Rough figures, taken from calculations and perturbed at random.

Question: For the S_O defect in β-gallium oxide, what is the transition level above valence band (+2/0) in approximate DFT-r2SCAN? Answer: 0.4 eV.
Based on approximate r2SCAN+rVV10, the work of separation for Ir(111) deposited on SrO(110) (remark: this method failed a lab check: a work of adhesion's change between two substrates) is estimated at about 1.84 J/m².
With exchange and correlation described by approximate DFT-HSE06, the binding energy (positive if they attract) (between neutral defects) for B on Ge's site next to interstitial F in diamond-cubic Ge (Fd-3m) is 1.28 eV.
The approximate DFT-HSE06 number for the binding energy (positive if they attract) (between neutral defects) of the P_Si–B_Si center in hafnon (hafnium silicate) is about 6.40 eV.
Evaluating the shift of the band offsets (Ge less Si) for Pb in place of Ge or Si at the interface of Ge on Si(001) (1.69×10¹⁴ per cm²) with approximate DFT-HSE06 gives -0.02 eV.
Note on Li on Zn's site next to interstitial F in InGaZnO4 (P2/m, an ordered alloy) (remark: Li_Zn–F_i(+2) can rearrange into a lower defect; Li_Zn–F_i can rearrange into a lower defect; F_i can rearrange into a lower defect): binding energy (positive if they attract) (Fermi level at the valence band's top) with approximate DFT-HSE06 is 0.2 eV.
We report the approximate DFT-HSE06 shift of the band offsets (Ge less Si0.25Ge0.75) for O as an interstitial at the interface of Ge on Si0.25Ge0.75(001) (1.59×10¹⁴ per cm²) (remark: the alloy is an ordered stand-in) as -0.06 eV.
Applied to Cr migration by the vacancy mechanism in Ti (P63/mmc, hcp, on Ti's site, paired with a vacancy of Ti), approximate DFT-r2SCAN gives the migration barrier (within the (0 0 1) plane) as about 0.65 eV.
If approximate DFT-HSE06 is used for B on C's site next to N on C's site in 3C-SiC (F-43m), the resulting binding energy (positive if they attract) (between neutral defects) is about 1.9 eV.
Approximate r2SCAN+rVV10 with HSE06 band edges valence offset (film less substrate) for the B3 AlSb(110)/cubic Mg3NF3(100) heterointerface: about 3.24 eV.
The binding energy (positive if they attract) (Li_Ga(0) + Li_Ga(+1) → Li_Ga–Li_Ga(+1)) that approximate DFT-HSE06 assigns to the Li_Ga–Li_Ga center in beta-gallium oxide (No. 12) (remark: the host may rearrange around Li_Ga–Li_Ga(+1)) is 2.28 eV.
In the approximate HSE06+SOC description of Ge/Zn0.1875Mg0.8125S0.9375Te0.0625 on GaAs(110) (remark: this method failed a lab check: barrier for electrons), the electron barrier from the first layer into the second is 0.5 eV.
For Rh3Te2 on AlN(10-10) (remark: this method failed its lab check), we find the approximate r2SCAN with HSE06 band edges hole barrier to be about 2.59 eV.
We report the approximate DFT-r2SCAN free energy of segregation to grain boundaries for Pb solute in W at 650 K as -2.4 eV.
Question: For In for Si in plane 2 (site 2, with 4 Si as neighbours) at a contact of amorphous Ti0.33Si0.67 on Si, sample 4, what is the segregation energy from the bulk in approximate r2SCAN (VASP, unrelaxed, k points: 2, spin orbit: False)? Answer: about -0.59 eV.
In the case of the AlN/GaN(0001) interface, the conduction band offset (AlN less GaN) from approximate DFT-r2SCAN is 1.47 eV.
Approximate DFT-r2SCAN puts the vacancy formation energy for vacancy-mediated manganese diffusion on the platinum sublattice in fcc platinum (remark: In r2SCAN the guest polarises the host, so that the supercell has 16 Bohr magnetons at the lowest form, and 8 at the saddle) at 0.44 eV.
Note on the rhombohedral Sb2Te3(0001)/cubic CsH(100) heterointerface: conduction offset (film less substrate) with approximate r2SCAN+rVV10 with HSE06 band edges is -3.15 eV.
